These calculated values have been blurred a little, so none is exact

| crystal | symmetry | case | functional | result |
|---|---|---|---|---|
| 4H-SiC | P63mc | Mg on Si's site next to Ti on Si's site | approximate HSE | binding energy (positive if they attract) (between neutral defects) 0.08 eV |
| TiO2 | I41/amd | N migration by the interstitial mechanism, anatase, charge +3 | approximate r²SCAN | migration barrier (in all three dimensions) 1.68 eV |